# A fitted model's guesses for possibly hypothetical materials (not first-principles results)

Task: estimate the ML-r²SCAN+rVV10 with HSE06 band edges result for a Li_Cd center in CdIn4As4S in R3m (in the growth environment that most promotes this defect) (remark: further charges may be stable).
Answer: midgap formation energy 0.60 eV

Task: estimate the ML-r²SCAN+rVV10 result for amorphous silicon hafnium oxynitride (Hf/(Si+Hf) = 0.25, N/(N+O) = 0.32) (remark: a learned potential made the glass).
Answer: mass density (ρ) 4.33 g/cc

Task: estimate the ML-r²SCAN+U result for Lu3InCu4F20 in P-1.
Answer: hole eff. mass 31.2 m_e

Q: What does ML-r²SCAN+U give for K4Mg3Nb8Bi12O52 (01-1) in P-1 (from the bulk band edges)?
A: The ionization energy is 6.36 eV.

Q: What does ML-r²SCAN+rVV10 give for a-Si0.52Al0.48 (mass density 2.301 g cm⁻³) (remark: a learned potential made the glass)?
A: The formation energy per atom is 0.20 eV per atom.

Task: estimate the ML-r2SCAN result for CuCd2MnS4 in I-42m (remark: without LO-TO splitting).
Answer: highest Γ-point phonon frequency 312 1/cm

Q: What does ML-r2SCAN give for amorphous Ga93Ca7 oxynitride with 20% N (remark: a learned potential made the glass)?
A: The total dielectric constant (electronic + ionic) is 12.0.

Task: estimate the ML-r²SCAN+rVV10 result for a HfSiS(001) [P4/nmm]/MoSe2(0001) [P6_3/mmc] stack (remark: this method failed a lab check).
Answer: ideal work of separation 0.32 J m-2

Task: estimate the ML-r2SCAN result for Ag6Cu16Si7 (331) in Fm-3m.
Answer: specific surface energy 1.24 J m-2

Q: What does ML-RPBE give for the (110) surface of Hf3SiGe2Pd18 in P213?
A: The energy of hydrogen adsorption with the revised Perdew–Burke–Ernzerhof (RPBE) functional is -0.38 eV.

Q: What does ML-r²SCAN+U give for CaVSi4O10 in P4/ncc?
A: The estimated band-gap energy is 2.42 eV.

Task: estimate the ML-HSE06 + SOC result for an InxGa1−xAs (x = 0.875)/InxAl1−xAs (x = 0.6875) heterostructure (substrate: InP(001)) (remark: this method failed a lab check).
Answer: Ec(In0.6875Al0.3125As) - Ec(In0.875Ga0.125As) 0.42 eV